Estimates for ideal, clean interfaces

crystal, functional, remark, interfacial work of separation [J/m^2]
perovskite CaSnO₃(001) with a tetragonal CuMnAs(001) overlayer, surrogate r2SCAN+rVV10, this method failed a lab check: work of separation, 1.86
F-43m BP(100) on P42/mnm TiO2(110), surrogate r2SCAN+rVV10, -, 1.78